Machine-learning estimates, not calculations

{"formula": "Im-3m Na(100) on P63/mmc Zr(10-10)", "xc": "ML-r2SCAN+rVV10", "interfacial work of separation [J m⁻²]": 1.11}